Task: estimate the ML-r2SCAN+rVV10 result for amorphous Si94Hf6 oxynitride with 8% N (remark: a learned potential made the glass).
Answer: Young's modulus 81 GPa

Q: What does ML-r²SCAN give for a-In54B46 (remark: a learned potential made the glass; the modulus is about 15% above a fully relaxed glass's)?
A: The Young's modulus is 63 GPa.

Task: estimate the ML-r2SCAN+rVV10 result for amorphous Al42Si38Ba20 oxynitride with 8% N (remark: a learned potential made the glass).
Answer: Young's modulus 79 GPa

Task: estimate the ML-r2SCAN+rVV10 result for a-Si0.83W0.17O0.95N0.81 (remark: a learned potential made the glass).
Answer: Young's modulus 137 GPa

Q: What does ML-r2SCAN+rVV10 give for a-SiO2-La2O3-CaO (molar ratio 80.9:12.4:6.7) (remark: a learned potential made the glass)?
A: The Young's modulus is 68 GPa.

Q: What does ML-r2SCAN+rVV10 give for amorphous Sb64Al15Zn13Ga8 oxide (remark: a learned potential made the glass)?
A: The Young's modulus is 101 GPa.

Task: estimate the ML-r2SCAN+rVV10 result for amorphous Ag14Ge9As77 (remark: a learned potential made the glass).
Answer: Young's modulus 42.2 GPa

Task: estimate the ML-r2SCAN+rVV10 result for amorphous Zr75Sb25 oxide (remark: a learned potential made the glass).
Answer: Young's modulus 123 GPa

Task: estimate the ML-r²SCAN result for W62B15Ta14Fe9 metallic glass (remark: a learned potential made the glass; the modulus is about 15% above a fully relaxed glass's).
Answer: Young's modulus 230 GPa

Q: What does ML-r2SCAN+rVV10 give for a-B0.74H0.26 (density 2.201 g/cm³) (remark: a learned potential made the glass)?
A: The Young's modulus is 297 GPa.

Task: estimate the ML-r2SCAN+rVV10 result for amorphous Ta95Zr5 oxynitride with 9% N (remark: a learned potential made the glass).
Answer: Young's modulus 104 GPa

Task: estimate the ML-r2SCAN+rVV10 result for amorphous Ge28Se50Sb22 (remark: a learned potential made the glass).
Answer: Young's modulus 23.5 GPa